Properties predicted by machine learning (not simulated directly).

| Formula | Method | Remark | Electron barrier from the first layer into the second [eV] |
|---|---|---|---|
| junction between Sr0.5Pb0.5Ti0.25Ge0.75O3 and Ba0.5Ca0.5Sn0.75Ti0.25O3 grown on BaGeO3(001) | an ML model of a dielectric-dependent hybrid with spin–orbit coupling | this method failed a lab check | 0.69 |